ML-DFT-HSE06 gives orthorhombic Sc₂Li₃RbS₅ (#63) a low-frequency dielectric constant of 13.5.
ML-DFT-r2SCAN gives monoclinic AlCaH₄I (#12) an electron effective mass m* of 0.70 mₑ.
ML-r2SCAN+rVV10 predicts that orthorhombic CdGdBaSb₂ (#36) has a plasma frequency of 1.93 eV.
ML-DFT-HSE06 predicts that tetragonal VNbYCaO₆ (#132) has an estimated energy gap of 1.22 eV.
an ML model of the study of adsorption in HSE06 (starting from r2SCAN+rVV10's structures) predicts that the (031) surface of Au2SiTe3 (Imm2) has an adsorption energy E_ads of S at the HSE06 level of -0.07 eV.
ML-DD-RSH-CAM with spin-orbit coupling predicts that cubic TaLi₃Se₄ (#215) has an estimated energy gap of 4.84 eV.
ML-DFT-r2SCAN predicts that orthorhombic Rh₁₁Ir₃Cr₄Ca₆ (#35) has a plasma frequency of 2.54 eV.
ML-HSE06 with spin–orbit coupling predicts that ZnS/In₀.₃₁₂₅Al₀.₅Ga₀.₁₈₇₅As₀.₂₅P₀.₇₅, coherently strained to (001)-oriented Si₀.₅Ge₀.₅ (remark: this method failed a lab check) has a valence band offset of ZnS with respect to In₀.₃₁₂₅Al₀.₅Ga₀.₁₈₇₅As₀.₂₅P₀.₇₅ of -0.91 eV.
ML-DFT-r2SCAN predicts that monoclinic La₂Al₂Na₃AgO₈ (#12) has a ΔH_f of -2.70 eV atom⁻¹.
ML-DFT-r2SCAN predicts that the amorphous HfSiO₄–Pt₃Bi interface, interfacial oxygen 2 nm⁻² (remark: a learned potential made the glass; this method failed a lab check) has an EWF of 5.24 eV.
ML-r2SCAN+rVV10 predicts that non-crystalline 84.5SiO₂–12.4ZrO₂–3.1Al₂O₃ (mol%) (remark: a learned potential made the glass) has an E of 68 GPa.
ML-HSE06 with spin–orbit coupling gives In₀.₄₃₇₅Ga₀.₅₆₂₅P/Si₀.₉₃₇₅Sn₀.₀₆₂₅, coherently strained to (001)-oriented Ge (remark: this method failed a lab check) a valence band offset of In₀.₄₃₇₅Ga₀.₅₆₂₅P with respect to Si₀.₉₃₇₅Sn₀.₀₆₂₅ of -0.38 eV.
ML-r2SCAN+D3 predicts that amorphous S19Si13Ge6Te38Se24 (remark: a learned potential made the glass) has an estimated band gap excluding tail states of 1.35 eV.
ML-r2SCAN+D3 predicts that non-crystalline Ga₁₅Si₇Te₇₈ (remark: a learned potential made the glass) has an energy of formation (E_form) of -0.05 eV atom⁻¹.
ML-DFT-r2SCAN gives an amorphous SiO₂/HfO₂ gate stack with 75% Nb–25% Ag oxide dipole layer (remark: a learned potential made the glass; this method failed a lab check; the HfO2 is largely crystalline) a threshold-voltage change (ΔV_TH) of -0.443 V.
ML-r2SCAN+rVV10 predicts that KTlSiS3 (C2/m) has an estimated energy gap of 2.59 eV.
ML-DFT-r2SCAN gives MgCdGa4S8 (P-4) an estimated energy gap of 2.91 eV.
ML-DFT-r2SCAN predicts that a triclinic V₅NaPb₂₄O₃₆(0 1 0) slab (#2) has a surface energy of 0.29 J m⁻².
ML-r2SCAN and r2SCAN+rVV10 gives BaAu2SnS4 (I222) a low-frequency dielectric constant of 12.0.
an ML model of a dielectric-dependent hybrid with spin–orbit coupling predicts that β-Al₀.₅Ga₁.₅O₃/β-Al₀.₂₅In₀.₂₅Ga₁.₅O₃, coherently strained to (010)-oriented β-Al₀.₇₅Ga₁.₂₅O₃ (remark: this method failed a lab check) has a conduction band offset of β-Al₀.₂₅In₀.₂₅Ga₁.₅O₃ with respect to β-Al₀.₅Ga₁.₅O₃ of -0.55 eV.
ML-DFT-r2SCAN gives a monoclinic ZrCoCl₇(0 1 0) slab (#14) a surface energy of 0.06 J m⁻².
ML-r2SCAN with HSE06's shift predicts that non-crystalline 59BaO–41GeO₂ (mol%) (remark: a learned potential made the glass; this method failed a lab check) has an estimated Tauc band gap of 4.60 eV.
ML-r2SCAN+rVV10 with HSE06 band edges predicts that the X2 oxyorthosilicate-type Y₂SiO₅(001)/Pt(111) interface has a φ_Bn of 4.21 eV.
ML-DFT-r2SCAN predicts that hexagonal Sn₃Zr₅B (#193) has a ΔH_f of -0.73 eV atom⁻¹.
ML-DFT-r2SCAN predicts that a-Co₅₇B₁₇Al₁₈Cu₈ (remark: a learned potential made the glass) has a ρ of 7.20 g/cm^3.
ML-r2SCAN+rVV10 predicts that monoclinic HgCs₆Ge₃Te₄S₆ (#15) has a B_0 of 14.6 GPa.
ML-DFT-r2SCAN gives trigonal In₅As₂P₃ (#156) a high-frequency dielectric constant ε_∞ of 10.9.
ML-DFT-r2SCAN gives rhombohedral CaSrS₂ (#166) a low-frequency dielectric constant of 10.7.
ML-r2SCAN+rVV10 predicts that tetragonal Hg₂Zn₉Te₉S₂ (#100) has a lattice contribution to the thermal conductivity at 300 K (directional average, single isotope per element, r2SCAN + BTE) of 1.60 W/(m K).
ML-r2SCAN+U gives orthorhombic MnLuCsO₃ (#63) (remark: without LO-TO splitting) a highest-frequency Γ mode without LO–TO splitting of 622 cm⁻¹.
ML-r2SCAN+rVV10 predicts that monoclinic Ga₂ZnTe₂Se₂ (#14) has a B_0 of 34.9 GPa.
ML-DFT-r2SCAN gives a hexagonal Ni₂NaGe(202̄1) slab (#194) a surface energy of 0.98 J m⁻².